Formula, Symmetry, Functional, Result
monoclinic YAgSnTe3, No. 11, ML-r2SCAN+SOC, conduction-band spin splitting Δ_c 0 meV
triclinic Ag2GaGdO4, No. 2, ML-r²SCAN, highest zone-center longitudinal optical phonon frequency 685 cm-1